Machine-learning estimates, not calculations

At the ML-estimated r2SCAN+rVV10 level, tetragonal YSi2(001)/CdZnTe2(001) [zincblende (100)] (remark: this method failed a lab check: work of separation) shows a work of separation of 0.63 J/m².

According to ML-estimated r2SCAN+rVV10, RuO2(110)/TiSe2(0001) has a work of separation of 0.41 J/m².

According to ML-estimated r2SCAN+rVV10, cubic PbTiO3(100)/ZnIn2Se4(100) has a work of separation of 0.32 J/m².

According to ML-estimated r2SCAN+rVV10, cubic TaN(100)/Mg2Ge(110) (remark: this method failed a lab check: work of separation) has a work of separation of 1.49 J/m².

At the ML-estimated r2SCAN+rVV10 level, Ti3InN(110)/ScB12(110) shows a work of separation of 5.66 J/m².

According to ML-estimated r2SCAN+rVV10, I-43d Th3P4(110) on Fm-3m SnF3(110) has a work of separation of 2.21 J/m².

At the ML-estimated r2SCAN+rVV10 level, MgCN2(11-20)/BaSnO3(100) shows a work of separation of 1.32 J/m².

At the ML-estimated r2SCAN+rVV10 level, CoSi2(110)/Si3Ge(110) [diamond structure (100)] (remark: this method failed a lab check: work of separation) shows a work of separation of 2.74 J/m².

At the ML-estimated r2SCAN+rVV10 level, HoTl(100)/AlInP2(112) [zincblende (110)] (remark: this method failed a lab check: work of separation) shows a work of separation of 2.2 J/m².

According to ML-estimated r2SCAN+rVV10, RuB2(001)/FeAl3Si2(110) has a work of separation of 3.67 J/m².

At the ML-estimated r2SCAN+rVV10 level, Os(0001)/SnSb2Te4(0001) (remark: this method failed a lab check: work of separation) shows a work of separation of 1.93 J/m².

At the ML-estimated r2SCAN+rVV10 level, NbTe2(10-1)/BaTiF6(10-10) (remark: this method failed a lab check: work of separation) shows a work of separation of 0.22 J/m².

According to ML-estimated r2SCAN+rVV10, Ta4AlC3(0001)/Mo3Ge(100) has a work of separation of 4.43 J/m².

At the ML-estimated r2SCAN+rVV10 level, V(110)/WSi2(001) shows a work of separation of 4.8 J/m².

According to ML-estimated r2SCAN+rVV10, R3m MoS2(0001) on Pm-3m ScF3(110) has a work of separation of 0.17 J/m².

At the ML-estimated r2SCAN+rVV10 level, HoS(100)/Cu2CdSnTe4(001) (remark: this method failed a lab check: work of separation) shows a work of separation of 0.95 J/m².

At the ML-estimated r2SCAN+rVV10 level, Pa-3 RuTe2(100) on Pm-3m Na3OCl(100) shows a work of separation of 0.77 J/m².

According to ML-estimated r2SCAN+rVV10, Cu(100)/Ca2Ta2O7(100) (remark: this method failed a lab check: work of separation) has a work of separation of 0.76 J/m².

At the ML-estimated r2SCAN+rVV10 level, Fm-3m SnTe(111) on F-43m ZnTe(111)A shows a work of separation of 0.47 J/m².

At the ML-estimated r2SCAN+rVV10 level, As2Te3(100)/BaCu4S3(010) shows a work of separation of 0.63 J/m².

According to ML-estimated r2SCAN+rVV10, Ag2F(01-11)/PdCoO2(0001) has a work of separation of 2.57 J/m².

According to ML-estimated r2SCAN+rVV10, β-MoTe2(001)/ZnSiO3(110) (remark: this method failed a lab check: work of separation) has a work of separation of 0.35 J/m².

According to ML-estimated r2SCAN+rVV10, AlB2-type YSi2(11-20)/fcc Co(100) has a work of separation of 3.42 J/m².

At the ML-estimated r2SCAN+rVV10 level, Ti3AlC(100)/PdGa(110) shows a work of separation of 3.09 J/m².